## CoMgO3 (space group Pnma, #62)
ML-r²SCAN+U and HSE06 results
static dielectric constant ε_0: 23